This document contains no calculations or measurements, only machine-learned estimates of what each named method would give. Some random noise has been added.

Our ML-HSE06 hybrid DFT estimate of the pairing energy (neutral pair from neutral constituents, positive means attraction) for the complex formed by a S substitutional on Ge and N in an interstitial position (S_Ge–Nᵢ) in zincblende Si₀.₅Ge₀.₅ (an ordered alloy) is 2.25 eV.
The incremental binding energy (separate cluster and interstitial minus the combined complex, all neutral) for a dopant-vacancy complex of composition N3V in Si after capturing the Ti interstitial, according to ML-HSE06 hybrid DFT, is 1.57 eV.
The value we adopt for the ML-HSE06 hybrid DFT E_bind (neutral pair from neutral constituents, isolated defects minus complex) of S on Ge's site next to Sn on Ge's site in zinc-blende SiGe (F-43m, an ordered alloy) is 0.83 eV.
Question: For interstitial vanadium next to interstitial Zr in zinc-blende SiGe (F-43m, an ordered alloy), what is the pair binding energy (neutral pair from neutral constituents, > 0 is attractive) in ML-HSE06 hybrid DFT? Answer: 1.42 eV.
The E_bind (positive means attraction) for neutral pair from neutral constituents for the (Cr_Si + N_Si) complex in Si (silicon), according to ML-HSE06 hybrid DFT, is 2.5 eV.
At the ML-HSE06 hybrid DFT level, the binding energy of the complex (neutral defects, positive = bound) for a complex of a substitutional antimony atom and a substitutional tantalum atom in Si is about 1.1 eV.
As for the complex formed by a palladium interstitial defect and an aluminum-on-germanium substitution in zincblende SiGe (ordered alloy phase), the pairing energy for neutral defects (positive = bound) with ML-HSE06 hybrid DFT comes out at 1.8 eV.
The predicted pair binding energy (neutral pair from neutral constituents, positive means attraction) for the Ru$_{i}$-Ni$_{Ge}$ complex in diamond-cubic Ge, using ML-HSE06 hybrid DFT, is 1.6 eV.
As for the Pd interstitial held at a vacant site bordered by four Mg in substitutional positions in diamond-cubic germanium, the incremental binding energy (separate cluster and interstitial minus the combined complex, all neutral) with ML-HSE06 hybrid DFT comes out at 2.4 eV.
The ML-HSE06 hybrid DFT number for the incremental interstitial binding energy of Si containing one Zr atom in an interstitial position attached to the Se4V complex (remark: all defects neutral) is about 1.3 eV.
The ML-HSE06 hybrid DFT functional places the binding energy (> 0 is attractive) for neutral defects for the Na_Ge–Mg_Si complex in zinc blende Si0.5Ge0.5 (long-range-ordered alloy) at 2.3 eV.
For the pair binding energy (positive if bound) for neutral defects for a pair made of Pt replacing Si and interstitial Au in zinc-blende Si0.5Ge0.5 (an ordered alloy), the ML-HSE06 hybrid DFT value is 1.3 eV.
For a defect pair of vanadium replacing Si and Pd replacing Si in zinc blende Si0.5Ge0.5 (ordered arrangement of the alloy atoms), the binding energy (positive if they attract) (between neutral defects) at the ML-HSE06 hybrid DFT level of theory is 1.7 eV.
Note that the ML-HSE06 hybrid DFT binding energy (positive = bound) for neutral defects for the Si–Ti complex (Si_Ge–Tiᵢ) in diamond-cubic germanium is 0.1 eV.
